Mg2Cr2S5 (Pmm2) was studied in ML-r2SCAN+rVV10, where its mean electron effective mass equals 1.03 m_e.